Estimated by a model fitted to DFT

| compound | space group | system | method | result |
|---|---|---|---|---|
| wurtzite ZnO | - | complex of S substituting for O and Sc substituting for Zn at nearest-neighbour separation | surrogate HSE06 | binding energy, neutral complex from neutral partners -0.22 eV |
| α-quartz SiO2 | - | Hf on Si's site next to K on Si's site | ML-estimated HSE06 | defect-pair binding energy for Hf_Si(0) + K_Si(-2) → Hf_Si–K_Si(-2) 0.6 eV |
| germanium | - | S at a site normally held by Ge in the first coordination shell of substitutional P on the Ge site | estimated HSE06 | binding energy (positive if they attract) (Fermi level at the conduction band's bottom) 0.94 eV |
| monoclinic ZrO2 | - | Ba occupying one Zr site directly beside one C atom in place of a host O atom | ML-HSE06 | binding energy (positive if they attract) (Ba_Zr(-2) + C_O(+6) → Ba_Zr–C_O(+4)) 3.61 eV |
| MgO | Fm-3m | substitutional As on the O sublattice next to substitutional Hf on the Mg sublattice | ML-predicted HSE06 | binding energy associated with As_O(-1) + Hf_Mg(+2) → As_O–Hf_Mg(+1) 1.6 eV |
| zinc-blende GaAs | F-43m | vacancy left by a missing Ga atom directly beside F on the As sublattice | ML-predicted HSE06 | pair binding energy at total charge 0 2.52 eV |
| β-Ga2O3 | - | nearest-neighbor pair of manganese replacing a gallium atom and chlorine in place of one oxygen atom | ML-estimated HSE06 | binding energy of the complex formed via Cl_O(+1) + Mn_Ga(0) → Cl_O–Mn_Ga(+1) 0.13 eV |
| hexagonal La2O3 | P-3m1 | nearest-neighbor pair of an extra, interstitial Fe atom and an Al_La substitution | estimated HSE06 | complex binding energy for total charge -2 0.7 eV |
| HfSiO4 | I41/amd | Al on Hf's site next to B on Hf's site | ML-predicted HSE06 | binding energy (positive if they attract) (Al_Hf(0) + B_Hf(0) → Al_Hf–B_Hf(0)) 1.16 eV |
| 2H-AlN | - | Ga_Al-Se_N pair | ML-HSE06 | binding energy (positive if they attract) (Ga_Al(0) + Se_N(0) → Ga_Al–Se_N(0)) 0.34 eV |
| β-Si3N4 | - | complex of Ag in place of one Si atom and substitutional Sn on the Si sublattice | surrogate HSE06 | pair binding energy for a Fermi level at the valence band's top 0.13 eV |
| alpha-quartz GeO2 | P3121 | B on the Ge sublattice next to Cl on the O sublattice | ML-predicted HSE06 | pair binding energy for a Fermi level at mid-gap 2.04 eV |
| theta-Al2O3 | - | As_O-Si_O complex | estimated HSE06 | binding energy (positive if they attract) (between neutral defects) 2.21 eV |
| wurtzite GaN | - | O_N-Cl_i pair | estimated HSE06 | binding energy for O_N(+1) + Cl_i(-1) → O_N–Cl_i(0) 1.3 eV |
| orthorhombic Si2N2O | - | nearest-neighbour pair of F occupying one O site and substitutional As on the O site | ML-predicted HSE06 | energy released by the reaction As_O(0) + F_O(+1) → As_O–F_O(+1) 0.31 eV |
| monoclinic HfO2 | - | Ta_Hf-W_Hf pair | ML-estimated HSE06 | energy released by the reaction Ta_Hf(-1) + W_Hf(-1) + e⁻ → Ta_Hf–W_Hf(-3) 0.18 eV |
| silicon | - | Ag_Si-C_Si pair | ML-estimated HSE06 | binding energy at E_F = the valence band's top 0.72 eV |
| zinc-blende ZnSe | - | single Na interstitial immediately neighbouring one H atom in an interstitial position | ML-HSE06 | charge-conserving binding energy for H_i(+1) + Na_i(+1) → H_i–Na_i(+2) -0.26 eV |
| 2H-WSe2 | - | first-neighbour pair formed by Al at a site normally held by W and La substituting for W | ML-estimated HSE06 | binding energy, neutral complex from neutral partners 1.37 eV |
| bulk 2H-WS2 | - | fluorine atom at an interstitial site beside beryllium in place of one tungsten atom | ML-HSE06 | E_B (neutral) 0.7 eV |
| InGaZnO4 | P2/m | P occupying one Ga site directly beside Be occupying one In site, an ordered alloy | surrogate HSE06 | equilibrium binding energy at mid-gap 0.78 eV |
| 3C-SiC | - | Al occupying one Si site with a single Li interstitial as its nearest neighbour | surrogate HSE06 | complex binding energy for total charge 0 0.66 eV |
| zinc-blende AlAs | - | Se_As-Fe_i pair | estimated HSE06 | binding energy with the Fermi level at the valence band's top -0.56 eV |
| HfZrO4 | Pc | single Na atom replacing Zr as a nearest neighbour of Na substituting for Zr, an ordered alloy | ML-predicted HSE06 | binding energy with the Fermi level at mid-gap -1.26 eV |